lanthanum iron cobalt boride LaFeCo₃B [P6/mmm], (213̄1) surface plane
functional: ML-PBEsol
E_surf: 2.25 J/m2